Machine-learning estimates, not calculations

{"compound": "P63/mmc Zr3Al3C5(0001) on P6/mmm AlB2(0001)", "method": "surrogate r2SCAN+rVV10", "work of separation [J/m²]": 2.75}
{"compound": "barium nickelate (101̄0) deposited on gallium phosphate (101̄0)", "method": "surrogate r2SCAN+rVV10", "work of separation [J/m²]": 0.48}